Within ML-DFT-r2SCAN, Al6 Ca4 Ge6 Ho4 Rh7 in C2, #5 is found to have an absorptive part of the interband relative permittivity at 0.75 eV of 34.2.